According to ML-r2SCAN+rVV10, a-C33N8S39H20 (at.%, 2.006 g/cm3) (remark: a learned potential made the glass) has a Young's modulus of 36 GPa.

At the ML-r2SCAN+rVV10 level, a-SiO2–Ta2O5 (73.4 mol% SiO2, 26.6 mol% Ta2O5) (remark: a learned potential made the glass) shows a Young's modulus of 71 GPa.

At the ML-r2SCAN+rVV10 level, a-Ag17Si14Te63Se6 (at.%) (remark: a learned potential made the glass) shows a Young's modulus of 27 GPa.

According to ML-r2SCAN, amorphous Zr28Ni52B14Ir6 (remark: a learned potential made the glass; the modulus is about 15% above a fully relaxed glass's) has a Young's modulus of 124 GPa.

According to ML-r2SCAN+rVV10, amorphous Hf64Sc18Zr10Y8 oxynitride with 13% N (remark: a learned potential made the glass) has a Young's modulus of 147 GPa.

According to ML-r2SCAN+rVV10, amorphous Si62Al19Ti19 oxide (remark: a learned potential made the glass) has a Young's modulus of 72 GPa.

According to ML-r2SCAN+rVV10, a-In2O3-La2O3-Y2O3 (molar ratio 68:25:7) (remark: a learned potential made the glass) has a Young's modulus of 96 GPa.

At the ML-r2SCAN+rVV10 level, amorphous Hf83Cu17 oxide (remark: a learned potential made the glass) shows a Young's modulus of 142 GPa.

According to ML-r2SCAN+rVV10, a-MgO–Al2O3–SiO2–ZrO2 (76.7 mol% MgO, 11.1 mol% Al2O3, 8.9 mol% SiO2, 3.3 mol% ZrO2) (remark: a learned potential made the glass) has a Young's modulus of 126 GPa.

According to ML-r2SCAN+rVV10, a-C29N9Si62 (2.310 g/cm3) (remark: a learned potential made the glass) has a Young's modulus of 145 GPa.

At the ML-r2SCAN+rVV10 level, a-Ta2O5–GeO2–TiO2–ZrO2 (40.8 mol% Ta2O5, 29.6 mol% GeO2, 22.5 mol% TiO2, 7 mol% ZrO2) (remark: a learned potential made the glass) shows a Young's modulus of 88 GPa.

According to ML-r2SCAN+rVV10, amorphous Ge35Ag34Te17S14 (remark: a learned potential made the glass) has a Young's modulus of 43 GPa.

According to ML-r2SCAN+rVV10, a-Na2O–Al2O3–La2O3 (53 mol% Na2O, 28 mol% Al2O3, 19 mol% La2O3) (remark: a learned potential made the glass) has a Young's modulus of 61 GPa.

At the ML-r2SCAN+rVV10 level, amorphous Al76Si17Y7 oxide (remark: a learned potential made the glass) shows a Young's modulus of 134 GPa.

At the ML-r2SCAN level, a-Fe59Nb21B20 (at.%) (remark: a learned potential made the glass; the modulus is about 15% above a fully relaxed glass's) shows a Young's modulus of 167 GPa.

According to ML-r2SCAN+rVV10, amorphous C53Fe47 at 2.244 g/cm³ (remark: a learned potential made the glass) has a Young's modulus of 217 GPa.